A fitted model's guesses for real and hypothetical materials:

Formula; Method; Remark; Hole barrier from the first layer into the second [eV]
In0.1875Al0.125Ga0.6875As/In0.4375Al0.5625As0.75Sb0.25 heterojunction (substrate: InP(001)); ML-HSE06 + SOC; this method failed a lab check; -0.02